Surrogate-model predictions

Crystal, Functional, Remark, Work of separation [J/m²]
P-31c Ti3O(0001)/P-3m1 CaMg2As2(0001), ML-r²SCAN+rVV10, this method failed a lab check: work of separation, 1.7
P42/mnm MoO2(001)/I4/mcm Nb5Ge3(110), ML-r²SCAN+rVV10, -, 3.3